Machine-learning estimates for possibly hypothetical materials:

When Cr16Ge7MoO40 (Cc) is calculated with ML-DFT-r2SCAN, the gap slope with pressure is 2 meV/GPa.
When Y3SbF12 (P21) is calculated with ML-DFT-r2SCAN, the gap slope with pressure is 10 meV/GPa.
We ran ML-DFT-r2SCAN on La3Cu3Sb4 (I-43d) and found that its gap slope with pressure is -1 meV/GPa.
When Cu2CdSnTe2S2 (C2) is calculated with ML-DFT-r2SCAN, the gap slope with pressure is 41 meV/GPa.
We ran ML-DFT-r2SCAN on Ca3MnV6Te6Pd3O34 (P21) and found that its gap slope with pressure is -24 meV/GPa.
We ran ML-r²SCAN+rVV10 on BaPbSe2 (I41/amd) and found that its gap slope with pressure is -39 meV/GPa.
We ran ML-DFT-r2SCAN on SrLaBO3 (Pnma) and found that its gap slope with pressure is 7 meV/GPa.
We ran ML-r²SCAN+rVV10 on SbP3Se6 (R-3) and found that its gap slope with pressure is -80 meV/GPa.
When CaBi2O(AlO3)2 (Pnma) is calculated with ML-r²SCAN+rVV10, the gap slope with pressure is -35 meV/GPa.
We ran ML-r²SCAN+U on Ba5Y4Sc4Mn4O21 (P3m1) and found that its gap slope with pressure is -28 meV/GPa.
When RaZr(AsO4)2 (C2/m) is calculated with ML-DFT-r2SCAN, the gap slope with pressure is 22 meV/GPa.
When Ba2InCrO6 (P21/c) is calculated with ML-r²SCAN+U, the gap slope with pressure is -4 meV/GPa.
When BaZn2Ge3S9 (Pm) is calculated with ML-r²SCAN+rVV10, the gap slope with pressure is 5 meV/GPa.
When CaAsF7 (P21/m) is calculated with ML-DFT-r2SCAN, the gap slope with pressure is 9 meV/GPa.
When Ba2Cd(BO3)2 (C2/m) is calculated with ML-r²SCAN+U, the gap slope with pressure is 62 meV/GPa.
We ran ML-r²SCAN+rVV10 on Sr3SbP (P21/c) and found that its gap slope with pressure is 35 meV/GPa.
We ran ML-DFT-r2SCAN on K6Si2O7 (P2/c) and found that its gap slope with pressure is 115 meV/GPa.
We ran ML-DFT-r2SCAN on Gd9Mn6BiTe2O27 (Pmn21) and found that its gap slope with pressure is -13 meV/GPa.
We ran ML-r²SCAN+rVV10 on HgMg2S3 (Cc) and found that its gap slope with pressure is 52 meV/GPa.
We ran ML-r²SCAN+U on NaFe3O8 (C2/m) and found that its gap slope with pressure is -4 meV/GPa.
We ran ML-r²SCAN+rVV10 on RaSr4Se5 (C2/m) and found that its gap slope with pressure is -50 meV/GPa.
When Bi2BaS4 (C2/m) is calculated with ML-r²SCAN+rVV10, the gap slope with pressure is -48 meV/GPa.
When potassium pentavanadate (P31m) is calculated with ML-DFT-r2SCAN, the gap slope with pressure is -5 meV/GPa.
We ran ML-DFT-r2SCAN on Ag3BP2 (P21/c) and found that its gap slope with pressure is -26 meV/GPa.
We ran ML-DFT-r2SCAN on MgY2TiN4 (Cmcm) and found that its gap slope with pressure is -6 meV/GPa.
We ran ML-r²SCAN+U on Ca2CrO3(PO4) (Cm) and found that its gap slope with pressure is 4 meV/GPa.
We ran ML-r²SCAN+rVV10 on CdZnTeS (P3m1) and found that its gap slope with pressure is 23 meV/GPa.
When C20H28Cr2At4O10S2 (P-1) is calculated with ML-r²SCAN+rVV10, the gap slope with pressure is -38 meV/GPa.
When Si7H5O2I (P21) is calculated with ML-r²SCAN+rVV10, the gap slope with pressure is -113 meV/GPa.
When CaTi2SnO6 (R3) is calculated with ML-DFT-r2SCAN, the gap slope with pressure is -70 meV/GPa.
When PbCu(RuO4)(OH)2 (P21/m) is calculated with ML-r²SCAN+rVV10, the gap slope with pressure is -29 meV/GPa.
When Al2InFeAs7 (Cc) is calculated with ML-DFT-r2SCAN, the gap slope with pressure is 14 meV/GPa.